# Output of a DFT surrogate for possibly hypothetical materials

Calculations on the (010) monoclinic SrPd2As2 surface (No. 8) with ML-r²SCAN yield a vacuum work function of 3.90 eV.
Calculations on Ba on K's site in K4SnO4 (P-1) (in the growth that favours it most) with ML-r²SCAN with HSE06 band edges (remark: further charges may be stable) yield a ΔHf (EF = E_VBM + Eg/2) of -0.69 eV.
Calculations on the CoGa3/AlGaN2(000-1) interface with ML-r²SCAN yield a γ_int of 1.58 J/m².
Calculations on the (103) tetragonal La2GaSn8 surface (No. 123) with ML-r²SCAN yield a vacuum work function of 3.85 eV.
Calculations on triclinic Al2Co5O10 (No. 2) with ML-r²SCAN yield an estimated VBM–CBM gap of 0.78 eV.
Calculations on trigonal Cu3Zn2Ga (No. 156) with ML-PBEsol yield a compression modulus of 129 GPa.
With ML-r²SCAN, we obtain for the (114) tetragonal Y2TaAg5S9 surface (No. 121) an E_surf of 0.38 J/m².
With ML-PBEsol, we obtain for cubic ZnCo2 (No. 227) a ρ(300 K) of 9.6 uOhm cm.